Estimates, from a fitted model

Columns: ML-estimated forbidden gap [electron-volts]; ML-estimated formation enthalpy [eV/atom]; ML-estimated bulk modulus [GPa]
PrTm3S5.94Te0.06, 2.21, -2.33, 78
K2SiSb2S6, 2.20, -0.83, 19.6
Cs0.25K0.75IO2F2, 4.53, -1.53, 19.0
Te0.19Pb1.08Se0.81, 0.18, -0.46, 49.5
MnAgP2S7, 2.27, -0.45, 30.1
YMn0.9Cu0.1O3, 1.41, -2.98, 170
Na3Mo0.8W0.2ClO4, 4.58, -2.15, 34.3
Pr0.96Sm0.04In3S6, 1.13, -1.16, 68